{"compound": "ScRh3 on an AlN (0001) substrate", "method": "ML-r²SCAN with HSE06 band edges", "remark": "this method failed a lab check", "Ec − EF at the interface [eV]": 3.1}
{"compound": "a-HfO2–largely disordered Re3Y interface, with 4.5 O/nm² at the interface", "method": "ML-DFT-r2SCAN", "remark": "a learned potential made the glass; this method failed a lab check", "effective work function [eV]": 3.8}
{"compound": "amorphous Ag64Hf26Si10 oxide", "method": "ML-r²SCAN+rVV10", "remark": "a learned potential made the glass", "Young's modulus (Y) [GPa]": 77}
{"compound": "CsBrO3", "space_group": "Pnma", "system": "(100) surface, from the bulk band edges", "method": "ML-DFT-HSE06", "IP [eV]": 7.4}
{"compound": "SrZr3O4N2", "space_group": "Pnnm", "method": "ML-DFT-r2SCAN", "formation energy per atom [eV/atom]": -2.9}
{"compound": "KNaRuF6", "space_group": "No. 163", "method": "ML-DFT-r2SCAN", "CBM effective mass [m_0]": 47}
{"compound": "NiAl (110)–LiYF4 (112) interface", "method": "ML-r²SCAN+rVV10 with HSE06 band edges", "Ec − EF at the interface [eV]": 3.8}
{"compound": "TaPd6Al", "space_group": "No. 123", "method": "ML-DFT-r2SCAN", "formation energy per atom [eV/atom]": -0.6}
{"compound": "wurtzite-stannite Cu2MnSiS4", "method": "ML-DFT-r2SCAN", "formation energy per atom [eV/atom]": -0.7}
{"compound": "K2LaF5", "space_group": "No. 63", "system": "(111) facet", "method": "ML-DFT-r2SCAN", "surface energy γ [J/m^2]": 0.3}
{"compound": "K2PdTe3O12", "space_group": "P21/c", "method": "ML-r²SCANh", "formation energy per atom [eV/atom]": -1.1}
{"compound": "KSr2Ca3SF9", "space_group": "No. 8", "method": "ML-DFT-HSE06", "predicted E_gap [eV]": 4.6}
{"compound": "K2MgZnCdO4", "space_group": "No. 12", "method": "ML-DFT-r2SCAN", "predicted E_gap [eV]": 2.1}
{"compound": "a-Se-B-Al (30 at.% B and 16 at.% Al, balance Se)", "method": "ML-r²SCAN with HSE06's shift", "remark": "a learned potential made the glass; this method failed a lab check", "predicted Tauc gap [eV]": 2.7}
{"compound": "Sb6SN12", "space_group": "No. 148", "system": "Sb/S site exchange, charge: 0", "method": "ML-DFT-r2SCAN", "close anti-site pair energy [eV]": 0.5}
{"compound": "interface of Ga0.75In0.25P with In0.5Ga0.5As0.625P0.375, coherently strained to (001)-oriented GaAs", "method": "ML-HSE06+SOC", "remark": "this method failed a lab check", "valence band offset (first layer relative to the second layer) [eV]": -0.4}
{"compound": "V3Sn2Sb", "space_group": "No. 191", "method": "ML-PBEsol+SOC", "ρ(300 K) [micro-ohm cm]": 63}
{"compound": "TiMn3Co6W7", "space_group": "No. 123", "system": "(001) facet", "method": "ML-r²SCAN+rVV10", "surface energy γ [J/m^2]": 3.1}
{"compound": "Ba4Mg15Sc6Ge12", "space_group": "No. 8", "method": "ML-DFT-r2SCAN", "Drude plasma frequency [eV]": 1.4}
{"compound": "amorphous strontium silicon scandium oxide (Si/(Sr+Si+Sc) = 0.46, Sc/(Sr+Si+Sc) = 0.07)", "method": "ML-DFT-r2SCAN", "remark": "a learned potential made the glass", "formation energy E_f [eV/atom]": -3.2}
{"compound": "a-SiMgON (32.9 at.% Si, 2.9 at.% Mg, 55.2 at.% O and 9 at.% N)", "method": "ML-r²SCAN+rVV10", "remark": "a learned potential made the glass", "ΔEf [eV/atom]": -2.6}
{"compound": "Ag2ZnSiS4 (010) deposited on SnO2 (100)", "method": "ML-r²SCAN+rVV10 with HSE06 band edges", "valence band offset (film relative to the substrate) [eV]": 2.4}
{"compound": "interface of Sn0.125Ge0.875 with Ge0.59375Si0.40625, coherently strained to (110)-oriented Sn", "method": "ML-HSE06+SOC", "remark": "this method failed a lab check", "conduction band offset (second layer relative to the first layer) [eV]": 0.1}
{"compound": "SiC2N4 (111) on top of Sr2Ta2O7 (010)", "method": "ML-r²SCAN+rVV10", "remark": "this method failed a lab check", "work of separation (WoS) [J/m^2]": 1.1}
{"compound": "Ir2P (111)/hexagonal CdS (10-10), fit 3", "method": "ML-r²SCAN+rVV10 with HSE06 band edges", "remark": "this method failed a lab check", "Ec − EF at the interface [eV]": 0.6}
{"compound": "Nb4N5 on an AlN (0001) substrate", "method": "ML-DFT-r2SCAN", "interfacial energy γ [J/m^2]": 1.2}
{"compound": "Sr3P4 (010) deposited on Y3TaO7 (010), fit 2", "method": "ML-r²SCAN+rVV10 with HSE06 band edges", "valence band offset (film relative to the substrate) [eV]": 3.1}
{"compound": "single-layer GeS in contact with HfSiS", "method": "ML-r²SCAN+rVV10", "work of separation without relaxation [J/m^2]": 0.3}
{"compound": "NaAgUSe3", "space_group": "No. 63", "method": "ML-r²SCAN+rVV10", "effective mass of a hole (m*h) [m_0]": 3}
{"compound": "ScZr3N5", "space_group": "No. 12", "system": "(20-1) facet", "method": "ML-r²SCAN+rVV10", "surface energy γ [J/m^2]": 1.5}
{"compound": "a-HfO2–largely disordered Al3Lu interface", "method": "ML-DFT-r2SCAN", "remark": "a learned potential made the glass", "ideal work of separation with unrelaxed surfaces [J/m^2]": 2.6}
{"compound": "Fe-Co-B amorphous alloy (36 at.% Co and 10 at.% B, balance Fe)", "method": "ML-DFT-r2SCAN", "remark": "a learned potential made the glass", "ΔEf [eV/atom]": 0.1}